Compound	Space group	System	Functional	Remark	Formation energy at the VBM for charge state -1 [eV]
ZnAs$_4$	P4$_1$2$_1$2, tetragonal	H interstitial defect, growth conditions giving the lowest defect formation energy	ML-r2SCAN with HSE06 band edges	further charges may be stable	2.5